Rough figures, taken from calculations and perturbed at random

crystal  symmetry  system  functional  remark  result
monoclinic HfO2  P21/c  N-on-O substitution paired with the Ti-on-Hf substitution at nearest-neighbour distance  approximate HSE06  -  association energy for N_O(-1) + Ti_Hf(0) → N_O–Ti_Hf(-1) 0.1 eV
α-Al2O3  -  chlorine in place of one oxygen atom next to an extra, interstitial oxygen atom  approximate HSE06  -  ε(+2/+1) above the valence band maximum 1.18 eV
HfSiO4  I41/amd  N on the O site beside a F_O substitution  approximate HSE06  F_O–N_O(+5) may not be converged; the host may rearrange around F_O–N_O(+5)  pair binding energy at total charge +5 -1.59 eV
HfZrO4  Pc  nitrogen at an oxygen site, an ordered alloy  approximate HSE06  -  transition level above valence band (+2/+1) 1.51 eV
β-Ga2O3  -  Al on Ga's site next to Si on Ga's site  approximate HSE06  -  binding energy (positive if they attract) (Fermi level at mid-gap) -0.05 eV
wurtzite GaN  -  1NN complex of Ca on the Ga sublattice with H at an interstitial site  approximate HSE06  -  binding energy for E_F pinned at mid-gap 1.3 eV
4H-SiC  P63mc  complex of the C vacancy and one P atom in place of a host C atom at nearest-neighbour separation  approximate HSE06  -  Fermi-level-dependent binding energy at the conduction band's bottom 1.93 eV
SiO2  P3221  +1 state of O-site F with an adjacent O vacancy, α-quartz  approximate r2SCAN  r2SCAN's barrier changed by +0.31 eV from the smaller supercell to the larger, so it may not be converged in the cell's size; The r2SCAN search in 72 sites also met a path whose top is at only about 4.1 eV; At the highest saddle the closed shell isn't the lowest electronic state  migration enthalpy (in all three dimensions) 5.11 eV